Estimates for ideal, clean interfaces

According to surrogate r2SCAN+rVV10, P4/mbm Nb3B2(100) on Pnnm NiSb2(010) has a work of separation W_sep of 2.86 J/m². At the surrogate r2SCAN+rVV10 level, CaCu5-type ThIr5(10-10) on a D0a TaNi3(001) substrate shows a work of separation W_sep of 5.28 J/m². According to surrogate r2SCAN+rVV10, cubic GaP(111)B on a 4H-CdBr2(0001) [4H polytype] substrate has a work of separation W_sep of 0.23 J/m². According to surrogate r2SCAN+rVV10, bcc V(100) on a cubic Xe(110) substrate (remark: this method failed a lab check: work of separation) has a work of separation W_sep of 0.21 J/m². At the surrogate r2SCAN+rVV10 level, rutile IrO2(100) on a hexagonal GaN(11-20) substrate (remark: this method failed a lab check: work of separation) shows a work of separation W_sep of 2.21 J/m². At the surrogate r2SCAN+rVV10 level, perovskite Ti3AlC(110) on an orthorhombic InGaN2(100) [wurtzite (11-20)] substrate (remark: this method failed a lab check: work of separation) shows a work of separation W_sep of 3.47 J/m². According to surrogate r2SCAN+rVV10, P42/mnm ZnF2(100) on P42/mmc PtS(101) has a work of separation W_sep of 0.62 J/m². According to surrogate r2SCAN+rVV10, tetragonal Ta2Si(101) on a hexagonal Mo2GaC(0001) substrate has a work of separation W_sep of 4.94 J/m². According to surrogate r2SCAN+rVV10, Fm-3m PtIn2(110) on Ccce AuSn4(010) has a work of separation W_sep of 1.26 J/m². According to surrogate r2SCAN+rVV10, cubic LaTe(100) on a tetragonal HfO2(001) substrate (remark: this method failed a lab check: work of separation) has a work of separation W_sep of 0.95 J/m². At the surrogate r2SCAN+rVV10 level, tetragonal Zr2Si(101) on an orthorhombic Ir2Si(001) substrate shows a work of separation W_sep of 4.96 J/m². At the surrogate r2SCAN+rVV10 level, cubic SrMnO3(100) on a cubic C(100) substrate shows a work of separation W_sep of 4.62 J/m². According to surrogate r2SCAN+rVV10, hexagonal Cr2AlC(0001) on a D03 Fe3Al(111) substrate has a work of separation W_sep of 4.88 J/m². At the surrogate r2SCAN+rVV10 level, R-3m BaNiF6(11-20) on F-43m AlAs(110) shows a work of separation W_sep of 2.14 J/m². According to surrogate r2SCAN+rVV10, P-3m1 PtTe2(0001) on R-3m Ge4As2Te7(0001) (remark: this method failed a lab check: work of separation) has a work of separation W_sep of 0.43 J/m². According to surrogate r2SCAN+rVV10, β-W(100) on a β-Mn-type Mo3Al2C(100) substrate has a work of separation W_sep of 5.61 J/m². According to surrogate r2SCAN+rVV10, tetragonal Bi2O2Te(112) on a trigonal BaZnO2(10-10) substrate has a work of separation W_sep of 1.51 J/m². At the surrogate r2SCAN+rVV10 level, Pbam Ti9Se2(100) on P42/nmc HfO2(100) (remark: this method failed a lab check: work of separation) shows a work of separation W_sep of 2.41 J/m². At the surrogate r2SCAN+rVV10 level, orthorhombic YSi(010) on a cubic antiperovskite Ca3PN(110) substrate (remark: this method failed a lab check: work of separation) shows a work of separation W_sep of 1.28 J/m². According to surrogate r2SCAN+rVV10, trigonal Ge2Sb2Te5(0001) on a cubic PbSe(100) substrate has a work of separation W_sep of 0.28 J/m². According to surrogate r2SCAN+rVV10, orthorhombic CaSO4(001) on a rhombohedral Cs2O(0001) substrate has a work of separation W_sep of 0.31 J/m². At the surrogate r2SCAN+rVV10 level, cubic MgAg(111) on a cubic MgAu(111) substrate shows a work of separation W_sep of 2.7 J/m². According to surrogate r2SCAN+rVV10, Pm-3m MgPd(110) on P-1 CaGe2O5(010) (remark: this method failed a lab check: work of separation) has a work of separation W_sep of 0.92 J/m². According to surrogate r2SCAN+rVV10, oP10-CrB4(001) on a tetragonal Mn2Au(110) substrate has a work of separation W_sep of 3.45 J/m².